All values below are estimates from a machine-learned model of what the named method would give, not calculations or measurements. Some random noise has been added.

Within the ML-r2SCAN meta-GGA approximation, the best-site segregation energy for a substitutional N atom at the boundary between SiGe(110) and a film of Zr2Si (remark: an idealized interface) takes the value -2.7 eV.
The short answer is that the ML-r2SCAN meta-GGA energy of segregation (dopant at the optimal interface site minus dopant in the semiconductor) for the B_i defect where YGa2 (relaxed from COD 1523117) meets Si(001) (remark: an idealized interface) is about -3.2 eV.
According to ML-r2SCAN meta-GGA, the best-site segregation energy for TiAl3 on Si(111) with Ti at an interstitial site at the interface (remark: an idealized interface) equals -1.9 eV.
When the TaPd3/Ge(111) heterointerface hosting substitutional S (remark: an idealized interface) is treated with ML-r2SCAN meta-GGA, the best-site segregation energy (interface minus semiconductor interior) is about -2.3 eV.
